compound & symmetry & theory & formation energy [eV/atom] \\
\hline
tetragonal CeNd$_{2}$In$_{5}$Ga$_{2}$Sb$_{2}$ & I-42m, #121 & ML-r2SCAN+rVV10 & -0.62 \\